Calculated results with some random noise added

Q: What does approximate r2SCAN give for the -4 state of Si_Hf with a neighbouring V_Hf in HfO2 (monoclinic)?
A: The migration energy (along [1 -1 -1]) is 5.06 eV.

Task: estimate the approximate HSE06 result for the Sc_Zr substitutional defect in the first coordination shell of Nb at a site normally held by Zr in monoclinic ZrO2.
Answer: transition level above valence band (+1/0) 0.41 eV

Task: estimate the approximate HSE06 result for one W atom in place of a host In atom as a nearest neighbour of a single Sn atom replacing In in InGaZnO4 (P2/m) (an ordered alloy) (remark: Sn_In–W_In(+4) may not be converged).
Answer: transition level for +4/+3 relative to the VBM 1.38 eV

Q: What does approximate r2SCAN give for F on the O site paired with a O vacancy with charge +3 in Y2O3 (bixbyite) (remark: The guest and the vacancy have formal charges of one sign, so they may repel, and be kept together only by the definition)?
A: The activation energy for migration (in all three dimensions) is 0.78 eV.

Q: What does approximate r2SCAN give for Zr on interstitial sites in the +2 charge state in LaAlO3 (R-3c) (rhombohedral, unpaired electrons: 2) (remark: In HSE06 the form with 0 unpaired electrons is 0.20 eV lower, and its own barrier is 2.22 eV)?
A: The energy barrier for diffusion (excluding formation) (in all three dimensions) is 1.78 eV.

Q: What does approximate HSE06 give for C on the O site paired with a Cu_i interstitial in α-Al2O3 (remark: a level of C_O–Cu_i may be missing)?
A: The complex binding energy for total charge 0 is 1.76 eV.

Q: What does approximate HSE06 give for the O_N substitutional defect and O on the N sublattice side by side in orthorhombic Si2N2O (remark: the host may rearrange around O_N–O_N(0))?
A: The (+2/0) level measured from the valence band maximum is 2.98 eV.

Q: What does approximate HSE06 give for P replacing a N atom in wurtzite GaN (P63mc)?
A: The transition level for +1/0 relative to the VBM is -0.01 eV.

Q: What does approximate HSE06 give for a complex of S in place of one As atom and a V_Ga vacancy in CuAu-I ordered InGaAs2 (P-4m2) (an ordered alloy) (remark: S_As–v_Ga(0) may not be converged)?
A: The 0/-1 level relative to the VBM is -0.63 eV.

Task: estimate the approximate HSE result for Si-site vanadium complexed with a H interstitial in 4H-CSi.
Answer: binding energy (positive means attraction) for neutral defects 1.68 eV

Task: estimate the approximate HSE06 result for S at a site normally held by C paired with one Si atom in place of a host C atom at nearest-neighbour distance in diamond (C).
Answer: charge-conserving binding energy for S_C(-1) + Si_C(0) → S_C–Si_C(-1) -0.04 eV

Task: estimate the approximate HSE06 result for the nearest-neighbour pair of substitutional C on the O site and the V_O defect in β-Ga2O3.
Answer: binding energy (positive if they attract) (C_O(0) + v_O(+2) → C_O–v_O(+2)) 0.23 eV

Task: estimate the approximate HSE06 result for As on Si's site next to Sn on Si's site in α-quartz SiO2.
Answer: binding energy with pair and constituents neutral 0.37 eV

Task: estimate the approximate HSE06 result for Be on the Ga sublattice and the In_Ga substitutional defect side by side in zinc-blende GaAs (F-43m).
Answer: binding energy for E_F pinned at mid-gap 0.45 eV

Task: estimate the approximate HSE06 result for Zn replacing an In atom next to a vacant In site in bixbyite In2O3 (remark: the host may rearrange around Zn_In–v_In(0)).
Answer: neutral-state association energy 0.93 eV

Task: estimate the approximate HSE06 result for Te on Si's site next to Zn on Si's site in silicon.
Answer: neutral-state association energy 3.37 eV